ML-r2SCAN gives the (Cu_Ge + Ge_Cu) defect complex in hexagonal CaCuGe (P6<sub>3</sub>mc) (charge: 0) a ΔE for site exchange of a nearby atom pair of 0.79 eV.